Machine-learning estimates, not calculations

ML-estimated r²SCAN+rVV10 predicts that the Sr-terminated SrZrO3(101) (orthorhombic perovskite type)/Al(001) interface (remark: this method failed a lab check: a work of adhesion's change between two substrates) has a work of separation of 1.07 J/m².
ML-estimated r²SCAN+rVV10 gives Pd2B(101) deposited on SrCu2O2(100) (remark: this method failed a lab check: work of separation) a work of separation of 1.71 J/m².
ML-estimated r²SCAN+rVV10 predicts that Bi(0001) deposited on Fe(110) has a work of separation of 1.72 J/m².
ML-estimated r²SCAN+rVV10 predicts that YGa2(10-11) deposited on RuAl(100) has a work of separation of 4.56 J/m².
ML-estimated r²SCAN+rVV10 gives LaPd3(100) deposited on TaB(001) a work of separation of 4.23 J/m².
ML-estimated r²SCAN+rVV10 predicts that Ta(110) deposited on Sm2O2S(01-11) (remark: this method failed a lab check: work of separation) has a work of separation of 2.18 J/m².
ML-estimated r²SCAN+rVV10 gives YIr2(100) deposited on perovskite CaSnO3(100) (remark: this method failed a lab check: work of separation) a work of separation of 2.34 J/m².
ML-estimated r²SCAN+rVV10 gives K2PtCl4(111) deposited on AlN(10-10) a work of separation of 0.67 J/m².
ML-estimated r²SCAN+rVV10 gives PdGe(011) deposited on Hf3Te2(001) a work of separation of 0.6 J/m².
ML-estimated r²SCAN+rVV10 gives P63/mmc PtSb(10-10) on P63/mmc Mg(0001) a work of separation of 1.44 J/m².
ML-estimated r²SCAN+rVV10 gives Pm-3n V3Ge(110) on I-42d SiO2(110) (remark: this method failed a lab check: work of separation) a work of separation of 2.73 J/m².
ML-estimated r²SCAN+rVV10 gives Al(110) deposited on LaBi(100) a work of separation of 1.04 J/m².